Machine-learning estimates for real and hypothetical materials.

| Compound | Symmetry | System | Theory | Remark | Result |
|---|---|---|---|---|---|
| tetragonal PdSbIn₄ | P4/mmm, No. 123 | - | ML-DFT (r2SCAN) | - | resistivity times mean free path along best axis 12.9 ×10⁻¹⁶ Ω m² |
| monoclinic Cu₄Co₂O₅ | Pc, No. 7 | - | ML-r²SCAN+U | - | longitudinal sound speed 4.72 km/s |
| tetragonal MgCrNi₆ | P4/mmm, No. 123 | - | ML-DFT (r2SCAN) | - | hydrostatic bulk modulus 169 GPa |
| orthorhombic NaPbPO₄ | Pnma, No. 62 | - | ML-r²SCAN shifted to the HSE06 gap | - | estimated onset above band gap 0.175 eV |
| orthorhombic PbWON₂ | Pmc2₁, No. 26 | - | ML-r²SCAN shifted to the HSE06 gap | - | efficiency of an ideal solar cell 0.5 μm thick by direct absorption 9.8 % |
| film of SrTe(100) on hexagonal CuAlO₂(101̄0) | - | - | ML-r²SCAN+rVV10 with HSE06 band edges | - | conduction offset (film less substrate) 0.18 eV |
| GeO | P21/m | - | ML-hybrid DFT (HSE06) | - | birefringence 0.494 |
| orthorhombic Hf₅MgIr₆ | Immm, No. 71 | - | ML-DFT (r2SCAN) | - | permittivity at 633 nm (ε2) 17.9 |
| trigonal PdHg₅ | P3̄1m, No. 162 | - | ML-DFT (r2SCAN) | - | interband ε2 (1 eV) 21.3 |
| hexagonal Cu₄AlSi | P6₃, No. 173 | - | ML-DFT (r2SCAN) | - | Curie Weiss temperature 101 K |
| monoclinic InBiSnS₄ | P2₁/m, No. 11 | Sb substituting for Sn, defect formation energy minimized over growth conditions | ML-r²SCAN+rVV10 with HSE06 band edges | further charges may be stable | formation energy with Fermi level at valence band top (charge +1) -0.69 eV |
| trigonal Ba₂TiAlF₁₁(123̄1) slab | P3̄, No. 147 | from the bulk band edges | ML-DFT (r2SCAN) | - | electron affinity 4.46 eV |
| Rb4Li4Be3Zn3O10 | C2/c | (110) surface | ML-DFT (r2SCAN) | - | tensile surface stress averaged over directions 0.42 N/m |
| orthorhombic Ti₃SiO | Cmcm, No. 63 | - | ML-DFT (r2SCAN) | - | reflectance (633 nm) 54.7 % |
| rhombohedral Ni₃S₂ | - | - | ML-DFT (r2SCAN) | - | zero point energy 44.9 meV/atom |
| film of BeO(112̄0) on FeF₂(110) | - | - | ML-r²SCAN+rVV10 with HSE06 band edges | - | conduction offset (film less substrate) 3.27 eV |